ML-r²SCAN on a learned potential's paths gives palladium vacancy diffusion in Ba2In2CuPd6Au6 [Cm] (path: the easiest) a diffusion energy barrier of 1.05 eV.
an ML model of a learned potential predicts that non-crystalline Si0.52Sc0.48O1.28N0.32 has a density of 3.13 g/cm³.
ML-DFT-HSE06 gives a Bi_Zn center in CuZn2BiS4 [I-42m] (remark: further charges may be stable) a (0/1+) donor level above the valence band of 1.09 eV.
ML-DFT-HSE06 gives a Mn_Sc center in ScVO4 [I41/a] (remark: further charges may be stable) a (0/1+) donor level above the valence band of 0.92 eV.
ML-r²SCAN+rVV10 with HSE06 band edges gives KErTe2(10-11) with a Nb(110) overlayer (remark: this method failed a lab check; 4f levels left out) an n-type SBH of 0.41 eV.
ML-r²SCAN+rVV10 gives non-crystalline Sb32Te12Se34S22 (at.%) (remark: a learned potential made the glass) a density of 4.89 g/cm³.
ML-DFT-r2SCAN predicts that a Mo2N contact to Cd2SeTe(001) has an interface energy E_int of 0.98 J/m^2.
ML-DFT-r2SCAN gives NaGaCl4 [I41/a] (at 300 K) a lattice thermal conductivity κ_pure of isotopically pure material of 0.58 W/(m K).
ML-r²SCAN+rVV10 gives YAsS4 [P212121] a shear modulus of elasticity of 13.3 GPa.
ML-DFT-r2SCAN gives CsY15Ge6Te12 [P-31m] an estimated energy band gap of 0.00 eV.
an ML model of the study of adsorption in HSE06+D4 (starting from r²SCAN's structures) gives the (3-2-12) surface plane of HfGeO4 [P-3] a ΔE_ads of H (HSE06-D4) of -0.13 eV.
ML-r²SCAN with HSE06 band edges predicts that a LaPd3 contact to InGaAs2(001) (remark: this method failed a lab check) has an n-type SBH of -0.20 eV.
ML-BEEF-vdW, on RPBE's structures gives the (100) surface of LiCuHfSe3 [Pnma] a H adsorption energy (BEEF-vdW) of 1.19 eV.
ML-DFT-r2SCAN gives La5Dy3TlB3S17 [Cm] an electron effective mass of 1.63 m_e.
ML-r²SCAN+rVV10 gives CsTaO3 [C2/m] a heat of formation of -2.90 eV/atom.
ML-r²SCAN with HSE06 band edges gives a Vac_Li center in LiTaIrAl [I-42m] (remark: further charges may be stable) a (1−/0) acceptor level above the valence band of 0.00 eV.
ML-HSE06 with spin–orbit coupling gives the AlxGa1−xSb (x = 0.6875)/InAs1−xPx (x = 0.5) interface, pseudomorphic on InAs(001) (remark: this method failed a lab check) a valence band lineup (first layer measured from the second layer) of 0.48 eV.
ML-r²SCAN+rVV10 gives Pb(001) on orthorhombic perovskite-structured LaScO3(010) (remark: this method failed a lab check) an interfacial cleavage energy of 0.94 J/m^2.
ML-DFT-HSE06 gives Ag2Pd(SeO4)2 [P-1] an ε∞ of 3.49.
ML-r²SCAN+rVV10 gives KSr4HoTe6 [Ibam] (at a temperature of 300 K) a lattice thermal conductivity κ_pure of isotopically pure material of 3.20 W/(m K).
ML-r²SCAN with HSE06 band edges predicts that Zr3In on BAs(110) (remark: this method failed a lab check) has an n-type SBH of 1.32 eV.
ML-DFT-r2SCAN predicts that ScSi2 [Cmcm] has an orientation-averaged linear expansion coefficient α(300 K) of 11.6 ×10⁻⁶ K⁻¹.
ML-DFT-r2SCAN gives KLiBeCl4 [P21/m] a hole effective mass mp* of 2.09 m_e.
ML-r²SCAN+rVV10 predicts that Rb2Li2ThTe4 [C2/m] has an estimated energy band gap of 1.74 eV.
ML-DFT-HSE06 gives the (11-26) surface plane of SeO3 [R-3c] (from the bulk band edges) an ionization energy of 10.32 eV.
ML-DFT-r2SCAN predicts that Cu6MnFe [Amm2] has a plasma energy of 4.79 eV.
ML-DFT-r2SCAN gives the (012) surface of CsLi2As [P21212] a γ_surf of 0.35 J/m^2.
ML-DFT-r2SCAN gives Ti2AlZnPt12 [R-3m] a heat of formation of -0.75 eV/atom.
ML-DFT-r2SCAN gives the (110) surface plane of SrBeSe2 [I-42d] (from the bulk band edges) an ionization energy of 4.88 eV.
ML-DFT-PBEsol predicts that MgCrSn4 [I4/mcm] has a compression modulus of 68 GPa.
ML-DFT-r2SCAN gives amorphous As74Al26 oxynitride with 8% N (remark: a learned potential made the glass) an E_form of -2.06 eV/atom.
ML-r²SCAN+rVV10 predicts that the (311) surface plane of Ni(ClO3)2 [Pa-3] (from the bulk band edges) has an ionization energy of 8.29 eV.